At the ML-r2SCAN+rVV10 with HSE06 band edges level, a Cu-site vacancy in Cu₃VS₄ [P4̄3m] (remark: further charges may be stable) shows a transition level above valence band (0/-1) of 0.2 eV.
At the ML-r2SCAN+D3 level, non-crystalline GeAsTeS (atomic ratio Ge:As:Te:S = 18:5:22:55) (remark: a learned potential made the glass) shows a formation energy of -0.1 eV/atom.
At the ML-r2SCAN level, amorphous SiO2/HfO2 with an oxide layer of 50% Tl and 50% Nd (remark: a learned potential made the glass; this method failed a lab check; the HfO2 is largely crystalline) shows a threshold shift of -0.88 V.
At the ML-r2SCAN level, RbBaBiTeO₆ [R3] shows an electronic permittivity by r2SCAN of 4.8.